Surrogate-model predictions

cubic LaCd(100) on tetragonal Sn(110) was studied in surrogate r2SCAN+rVV10, where its W_sep equals 2.2 J/m².
Within surrogate r2SCAN+rVV10, hexagonal Pd₂Si(101̄0) on cubic PtSn₂(110) is found to have a W_sep of 2.2 J/m².
P42/mnm SnO2(110) on R-3m SrCN2(01-12) was studied in surrogate r2SCAN+rVV10, where its W_sep equals 1.1 J/m².
Within surrogate r2SCAN+rVV10, a film of Ce(111) on O-terminated PtCoO₂(0001) (remark: this method has passed no lab check, and failed one on pairs that react) is found to have a W_sep of 5 J/m².
Within surrogate r2SCAN+rVV10, P63/mmc Ti2InN(10-10) on P6/mmm TiB2(10-11) is found to have a W_sep of 2 J/m².
rock-salt HgPo(110) on rock-salt NaI(100) was studied in surrogate r2SCAN+rVV10 (remark: this method failed a lab check: work of separation), where its W_sep equals 0.3 J/m².
trigonal BaMg₂Sb₂(101̄1) on trigonal Si₃N₄(101̄0) was studied in surrogate r2SCAN+rVV10, where its W_sep equals 1.7 J/m².
Within surrogate r2SCAN+rVV10, tetragonal V₅Si₃(100) on tetragonal Ti₅Si₄(001) is found to have a W_sep of 4.6 J/m².